Estimates, from a fitted model

# ML-estimated band gap [eV]; ML-estimated high-frequency dielectric constant
Zn2Sb2S5 (P21/c): 2.0 7.9
Tl0.02TePb0.98: 0.32 32
Y2Sr3TeO9: 4.2 3.6
CuMnLu2O6: 1.4 5.8
Al2BaSe4 (Fd-3m): 4.0 4.8
H2PbS2N2Cl2O2: 3.5 3.7
Cs3Nb9Ir4O32: 2.0 5.0
BiCuPS: 0.76 14
Al0.04Cd0.96Sb0.01Te0.99: 1.5 7.3
Zn0.92Mn0.08S: 3.5 5.3
CaBr1.92I0.08: 6.5 3.0
Ga2TiO5: 3.6 4.3
Cs0.55Rb0.45SnI3 (Pnma): 1.6 5.5
Ge0.15Pb0.85Se: 0.26 21
Cr1.84Ga0.16CuS3.5: 1.2 10
Zn3Ta2Se8 (P2_13): 1.6 7.1
SrFBi0.3Y0.7S2: 1.7 6.5
Sc5NaS8: 2.2 6.3
Al2Y2BaS7: 3.0 5.3
Cr2SeS2: 0.9 12
SmSbPd: 0.22 16
BiI0.38Br0.62: 0.17 9
MnYb2O4 (Fd-3m): 3.5 4.0
LaRb2Br5: 5.2 3.1